## CaSn2S4 (calcium tin sulfide) [Cmmm, no. 65], (111) face
ML-r²SCAN+rVV10 results
work function: 4.5 eV

## Fe-Ru compound Fe13Ru2 [P-1, no. 2], (010) face
ML-DFT-r2SCAN results
work function: 4.7 eV

## Zr-Ti-Zn compound ZrTi2Zn3 [P4/mmm, no. 123], (110) face
ML-DFT-r2SCAN results
work function: 4.2 eV

## (010) niobium diantimonide surface [Fddd, no. 70]
ML-DFT-r2SCAN results
work function: 4.6 eV

## Sr-Pd-Zn compound SrPdZn4 [Cmcm, no. 63], (021) face
ML-DFT-r2SCAN results
work function: 3.1 eV

## Ta-Ir-Ga compound Ta3Ir4Ga [Pmmm, no. 47], (122) face
ML-DFT-r2SCAN results
work function: 4.7 eV

## ScHf2N (scandium hafnium nitride) [Immm, no. 71], (011) face
ML-DFT-r2SCAN results
work function: 3.5 eV

## V3PtB3 (vanadium platinum boride) [Cmcm, no. 63], (100) face
ML-DFT-r2SCAN results
work function: 4.3 eV